C2CdCu2MgO12Ti2 (R3) by ML-r2SCAN+U -> G 52 GPa
Al2CaCoRh (I-4m2) by ML-r2SCAN meta-GGA -> G 43.1 GPa